Rough figures, taken from calculations and perturbed at random.

Modelling 1L-GaTe/1L-Mo0.75W0.25S2 (remark: this method failed a lab check: barrier for holes) with approximate r²SCAN+rVV10 with HSE06 band edges, one finds that the valence band offset Ev(Mo0.75W0.25S2) − Ev(GaTe) is -0.7 eV.
Question: For a complex of a vacant Ti site and a F-on-O substitution in rutile (TiO2) (remark: sensitive to the host's soft mode; the host may rearrange around F_O–v_Ti(0); F_O–v_Ti can rearrange into a lower defect), what is the metastable trap depth Ec − Et (0/1−) in approximate HSE06? Answer: about 1.9 eV.
For GeS on GaS, the conduction band offset Ec(GeS) − Ec(GaS) at the approximate r²SCAN+rVV10 with HSE06 band edges level of theory is about 0.37 eV.
Within approximate r²SCAN, the diffusivity activation energy EA for migration of the Co_{Ag}–Va_{Ag} pair in Ag comes to 1.83 eV.
Approximate HSE06 metastable trap depth Ec − Et (0/1−) for a complex of the F interstitial and a Sn-on-Ge substitution in zincblende Si0.5Ge0.5 (F-43m, compositionally ordered alloy) (remark: Sn_Ge–F_i(0) may not be converged): 1.27 eV.
In this work, the GB segregation energy E_seg per defect for a Σ13(510) Rh grain boundary with B at interstitial site 3 and B substituted at the tight site at the approximate r²SCAN level is about -1.23 eV.
The approximate r²SCAN+rVV10 with HSE06 band edges value of the valence band offset Ev(GeBi2Te4) − Ev(In2Se3-oct) for 1L-In2Se3-oct/1L-GeBi2Te4 (remark: unreliable, as it has next to no gap; this method failed a lab check: barrier for holes) is about 1.3 eV.
The free energy of grain boundary segregation obtained with approximate r²SCAN for the B impurity in HCP Co at T = 500 K is about -1.17 eV.
Question: For migration of the Zr_{Ti}–Va_{Ti} pair in N1 Ti1, what is the highest transition-state energy among solute hops in approximate r²SCAN? Answer: about 4.18 eV.
The approximate HSE06 number for the dopant segregation energy (interface minus Si bulk) of Li as an interstitial at the interface of Si on Si0.75Ge0.25(001) (1.66×10¹⁴ per cm²) (remark: the alloy is an ordered stand-in) is -0.1 eV.
Result for P on Si's site next to a vacancy of N in beta-Si3N4 (P63/m) (remark: P_Si–v_N can rearrange into a lower defect), approximate r²SCAN level, trap level Et − Ev (0/3−): about 3.7 eV.
The approximate r²SCAN value of the upper limit on E_mig for 3D diffusion for migration of the Be_{Al}–Va_{Al} pair in Al2 O3 (R-3c, corundum, q=-4) (remark: The guest and the vacancy have formal charges of one sign, so they may repel, and be kept together only by the definition) is about 1.8 eV.
